Estimated by a model fitted to DFT

[ML-estimated r2SCAN+rVV10] film of Cu(111) on PrOI(001) (remark: this method failed a lab check: work of separation): work per unit area to separate the interface into two free surfaces = 0.36 J/m²
[ML-estimated r2SCAN+rVV10] film of Pa(110) on K₂SO₄(100) (remark: this method failed a lab check: work of separation): work per unit area to separate the interface into two free surfaces = 0.91 J/m²
[ML-estimated r2SCAN+rVV10] Pm-3m Cu3Au(100) on Pnma LaRhO3(100) (remark: this method failed a lab check: work of separation): work per unit area to separate the interface into two free surfaces = 2.5 J/m²
[ML-estimated r2SCAN+rVV10] I4/mcm Co2B(110) on Fm-3m LaS(100): work per unit area to separate the interface into two free surfaces = 2.35 J/m²
[ML-estimated r2SCAN+rVV10] Fm-3m HfC(100) on R-3 NiTiO3(10-11) (remark: this method failed a lab check: work of separation): work per unit area to separate the interface into two free surfaces = 1.46 J/m²
[ML-estimated r2SCAN+rVV10] P63/mmc Mg(0001) on Pm-3m Cu3Au(100): work per unit area to separate the interface into two free surfaces = 2.56 J/m²
[ML-estimated r2SCAN+rVV10] I41/amd TaBO4(110) on P4/nmm SmSF(001): work per unit area to separate the interface into two free surfaces = 0.65 J/m²
[ML-estimated r2SCAN+rVV10] Pm-3m SrTiO3(100) on C2/m In2Si2O7(110): work per unit area to separate the interface into two free surfaces = 1.43 J/m²
[ML-estimated r2SCAN+rVV10] film of HfIr₃(110) on ZrSi(111): work per unit area to separate the interface into two free surfaces = 4.55 J/m²
[ML-estimated r2SCAN+rVV10] film of TaB₂(10-11) on CoSn₂(100): work per unit area to separate the interface into two free surfaces = 1.45 J/m²
[ML-estimated r2SCAN+rVV10] film of CoSn₂(101) on CaGeN₂(110) (remark: this method failed a lab check: work of separation): work per unit area to separate the interface into two free surfaces = 1.12 J/m²
[ML-estimated r2SCAN+rVV10] film of NbAs(001) on CoAl(110): work per unit area to separate the interface into two free surfaces = 4.45 J/m²
[ML-estimated r2SCAN+rVV10] film of Li(100) on ScB₂(11-20): work per unit area to separate the interface into two free surfaces = 2.3 J/m²
[ML-estimated r2SCAN+rVV10] Cmcm ZrGe2(010) on P42/nmc ZrO2(100) (remark: this method failed a lab check: work of separation): work per unit area to separate the interface into two free surfaces = 1.51 J/m²
[ML-estimated r2SCAN+rVV10] film of MgCl₂(0001) on BaHBr(001): work per unit area to separate the interface into two free surfaces = 0.2 J/m²
[ML-estimated r2SCAN+rVV10] film of Bi₂Ir₂O₇(100) on Rb₂PtCl₆(100) (remark: this method failed a lab check: work of separation): work per unit area to separate the interface into two free surfaces = 0.71 J/m²
[ML-estimated r2SCAN+rVV10] film of Sc₃InN(100) on HfSiS(001): work per unit area to separate the interface into two free surfaces = 1.39 J/m²
[ML-estimated r2SCAN+rVV10] I4/mmm Pt2Si(101) on Fm-3m Co2FeAl(111): work per unit area to separate the interface into two free surfaces = 4.21 J/m²
[ML-estimated r2SCAN+rVV10] film of Bi(0001) on PtTe(0001): work per unit area to separate the interface into two free surfaces = 0.48 J/m²
[ML-estimated r2SCAN+rVV10] film of In(110) on CuCrO₂(01-12) (remark: this method failed a lab check: work of separation): work per unit area to separate the interface into two free surfaces = 0.77 J/m²
[ML-estimated r2SCAN+rVV10] film of TiH₂(101) on Zr₅Al₃C(0001): work per unit area to separate the interface into two free surfaces = 2.52 J/m²
[ML-estimated r2SCAN+rVV10] film of MoB(001) on Ho(0001): work per unit area to separate the interface into two free surfaces = 3.7 J/m²
[ML-estimated r2SCAN+rVV10] film of Mo₂C(101) on rhombohedral InSe(0001) (remark: this method failed a lab check: work of separation): work per unit area to separate the interface into two free surfaces = 1.47 J/m²
[ML-estimated r2SCAN+rVV10] film of Sn(100) on NbSb₂(20-1): work per unit area to separate the interface into two free surfaces = 1.25 J/m²